Output of a DFT surrogate for known or invented materials:

Compound & Space group & Method & Absorption of a small sphere in water (400 to 700 nm) [μm²/μm³] \\
\hline
CaPtSn$_2$Si (calcium platinum tin silicide) & I4mm & ML-r2SCAN meta-GGA & 11.8 \\